Machine-learning estimates, not calculations

Task: estimate the ML-estimated DFT-HSE06 result for In on La's site next to Ta on La's site in hexagonal La2O3 [P-3m1] (remark: shallow levels aren't counted).
Answer: trap level E_t − E_v (2−/4−) 5.19 eV

Q: What does estimated DFT-HSE06 give for a rhenium–vacancy defect pair (Re(Al)–Va(O)) in alpha-aluminium oxide?
A: The E_bind (positive = bound) for (Re(Al)-Va(O))^{4-} formed from Re(Al)^{2-} + Va(O)^{2-} is 2.33 eV.

Task: estimate the ML-estimated DFT-HSE06 result for Be on Zn's site next to Zn on O's site in InGaZnO4 [P2/m] (an ordered alloy).
Answer: E_bind (positive = bound) for (Be(Zn)-Zn(O))^{2-} formed from Be(Zn)^{0} + Zn(O)^{2-} 0.57 eV

Task: estimate the surrogate DFT-HSE06 result for a silicon–yttrium defect pair (Si(O)–Y(Hf)) in m-hafnium dioxide.
Answer: E_bind (positive = bound) for (Si(O)-Y(Hf))^{1-} formed from Si(O)^{0} + Y(Hf)^{1-} 0.28 eV

Q: What does estimated DFT-HSE06 give for interstitial antimony diffusion in α-quartz germanium oxide (-1 charge state)?
A: The migration barrier is 0.91 eV.

Task: estimate the estimated DFT-HSE06 result for a lithium–phosphorus defect pair (Li(Si)–P(Si)) in sinoite (disilicon dinitride oxide).
Answer: E_bind (positive = bound) for (Li(Si)-P(Si))^{0} formed from Li(Si)^{1-} + P(Si)^{1+} 1.56 eV

Q: What does ML-predicted DFT-r2SCAN give for interstitial germanium diffusion in zinc-blende aluminum arsenide (+2 charge state)?
A: The migration barrier is 1.43 eV.

Task: estimate the ML-predicted DFT-r2SCAN result for interstitial sulfur diffusion in zinc-blende ZnTe (+2 charge state).
Answer: migration barrier 0.67 eV

Task: estimate the estimated DFT-HSE06 result for a bromine–chromium defect pair (Br(C)–Cr(Si)) in 3C-silicon carbide [F-43m].
Answer: E_bind (positive = bound) for E_F at midgap 0.8 eV

Q: What does surrogate DFT-HSE06 give for a molybdenum–vacancy defect pair (Mo(Hf)–Va(Si)) in hafnon (hafnium orthosilicate) (remark: shallow levels aren't counted)?
A: The trap depth E_c − E_t (3−/4−) is 2.31 eV.

Task: estimate the ML-DFT-HSE06 result for Zn on Ga's site next to interstitial Ni in zinc-blende GaAs [F-43m].
Answer: E_bind (positive = bound) for (Zn(Ga)-Ni(i))^{1+} formed from Zn(Ga)^{1-} + Ni(i)^{2+} 0.81 eV

Q: What does surrogate DFT-HSE06 give for vacancy-assisted diffusion of substitutional yttrium on cadmium sites in zinc-blende cadmium telluride (-1 charge state)?
A: The migration barrier is 1.34 eV.

Q: What does estimated DFT-HSE06 give for a fluorine–lithium defect pair (F(N)–Li(B)) in h-boron nitride [P63/mmc] (remark: shallow levels aren't counted)?
A: The acceptor ionization energy (0/1−) is 3.56 eV.

Task: estimate the ML-DFT-HSE06 result for a lithium–nitrogen defect pair (Li(Zr)–N(O)) in monoclinic zirconium oxide [P21/c].
Answer: E_bind (positive = bound) for (Li(Zr)-N(O))^{4+} formed from Li(Zr)^{0} + N(O)^{4+} 3.88 eV

Task: estimate the surrogate DFT-HSE06 result for an arsenic–beryllium defect pair (As(Ge)–Be(Ge)) in diamond-cubic germanium [Fd-3m].
Answer: E_bind (positive = bound) for (As(Ge)-Be(Ge))^{1-} formed from As(Ge)^{1+} + Be(Ge)^{2-} 0.74 eV

Task: estimate the estimated DFT-HSE06 result for a lanthanum–nitrogen defect pair (La(Sc)–N(O)) in C-type scandium(III) oxide.
Answer: E_bind (positive = bound) for (La(Sc)-N(O))^{4+} formed from La(Sc)^{0} + N(O)^{4+} 0.22 eV

Q: What does ML-predicted DFT-HSE06 give for Sc on Si's site next to Sn on Si's site in diamond cubic Si [Fd-3m] (remark: shallow levels aren't counted)?
A: The trap level E_t − E_v (1+/0) is 0.28 eV.

Q: What does estimated DFT-HSE06 give for a zinc–oxygen defect pair (Zn(Si)–O(i)) in zinc-blende Si0.5Ge0.5 [F-43m] (an ordered alloy)?
A: The E_bind (positive = bound) for (Zn(Si)-O(i))^{2-} formed from Zn(Si)^{2-} + O(i)^{0} is 0 eV.

Q: What does estimated DFT-HSE06 give for an arsenic–boron defect pair (As(Be)–B(Be)) in wurtzite beryllia?
A: The E_bind (positive = bound) for E_F at the VBM is -2.05 eV.

Task: estimate the ML-predicted DFT-HSE06 result for an aluminum–strontium defect pair (Al(Hf)–Sr(Hf)) in ordered Hf0.5Zr0.5O2 [Pc] (an ordered alloy).
Answer: E_bind (positive = bound) for (Al(Hf)-Sr(Hf))^{1-} formed from Al(Hf)^{1-} + Sr(Hf)^{0} 1.43 eV

Task: estimate the estimated DFT-HSE06 result for a beryllium–cadmium defect pair (Be(Ti)–Cd(Sr)) in tetragonal strontium titanium oxide [I4/mcm] (remark: shallow levels aren't counted).
Answer: trap level E_t − E_v (1+/0) 0.47 eV

Q: What does ML-DFT-r2SCAN give for interstitial bromine diffusion in rock-salt magnesia (+3 charge state)?
A: The migration barrier is 2.27 eV.

Task: estimate the ML-predicted DFT-HSE06 result for a fluorine–scandium defect pair (F(O)–Sc(Si)) in alpha-quartz silicon dioxide [P3221] (remark: shallow levels aren't counted).
Answer: trap level E_t − E_v (1+/0) 0.47 eV

Task: estimate the ML-estimated DFT-HSE06 result for an aluminum–iron defect pair (Al(Sn)–Fe(Sn)) in α-stannous oxide [P4/nmm].
Answer: E_bind (positive = bound) for (Al(Sn)-Fe(Sn))^{1+} formed from Al(Sn)^{0} + Fe(Sn)^{1+} 0.26 eV

Q: What does ML-estimated DFT-HSE06 give for a sulfur–tungsten defect pair (S(O)–W(In)) in bixbyite indium sesquioxide?
A: The E_bind (positive = bound) for E_F at the CBM is -0.03 eV.

Q: What does ML-DFT-HSE06 give for interstitial gallium diffusion in orthorhombic yttrium trifluoride (+3 charge state)?
A: The migration barrier is 1.63 eV.

Task: estimate the ML-estimated DFT-HSE06 result for a lanthanum–lithium defect pair (La(Ga)–Li(i)) in monoclinic gallia.
Answer: E_bind (positive = bound) for (La(Ga)-Li(i))^{1+} formed from La(Ga)^{0} + Li(i)^{1+} 0.14 eV

Q: What does surrogate DFT-HSE06 give for a sodium–niobium defect pair (Na(Si)–Nb(Si)) in beta-silicon nitride (remark: shallow levels aren't counted)?
A: The trap level E_t − E_v (3−/4−) is 5.7 eV.

Task: estimate the estimated DFT-HSE06 result for interstitial N next to interstitial vanadium (V, which isn't a vacancy) in wurtzite GaN [P63mc].
Answer: E_bind (positive = bound) for (N(i)-vanadium(i))^{0} formed from N(i)^{1-} + vanadium(i)^{1+} 2.26 eV

Task: estimate the estimated DFT-HSE06 result for a hafnium–antimony defect pair (Hf(Zn)–Sb(Zn)) in wurtzite zinc(II) oxide [P63mc].
Answer: E_bind (positive = bound) for (Hf(Zn)-Sb(Zn))^{5+} formed from Hf(Zn)^{2+} + Sb(Zn)^{3+} -2.29 eV

Task: estimate the ML-predicted DFT-HSE06 result for Mo migration by the interstitial mechanism in GaSb [F-43m] (zinc-blende, charge +2).
Answer: migration barrier 1.23 eV

Q: What does estimated DFT-HSE06 give for B on Zn's site next to Hf on Zn's site in zinc-blende ZnS?
A: The E_bind (positive = bound) for neutral pair from neutral constituents is 0.37 eV.